Calculated results with some random noise added

{"formula": "HfO2", "sg": "Pca2_1, No. 29", "case": "fluorine-vacancy pair (F_O–V_O)", "xc": "approximate HSE06", "transition level above valence band (+1/0) [eV]": 5.19}
{"formula": "4H-SiC", "case": "germanium-carbon pair (Ge_Si–C_i)", "xc": "approximate HSE06", "binding energy (positive if they attract) (Ge_Si(0) + C_i(+1) → Ge_Si–C_i(+1)) [eV]": 0.37}
{"formula": "monoclinic ZrO2", "sg": "P21/c", "case": "vacancy of O next to a vacancy of Zr", "xc": "approximate HSE06", "remark": "the host may rearrange around v_O–v_Zr(+2); a lower state of v_O–v_Zr(+2) may be missing; the host may rearrange around v_O–v_Zr(+1)", "transition level below conduction band (+2/+1) [eV]": 4.05}
{"formula": "α-Al2O3", "sg": "R-3c", "case": "C on Al's site next to C on Al's site", "xc": "approximate HSE06", "remark": "the host may rearrange around C_Al–C_Al(0); C_Al–C_Al(0) may not be converged", "binding energy (positive if they attract) (Fermi level at mid-gap) [eV]": 4.01}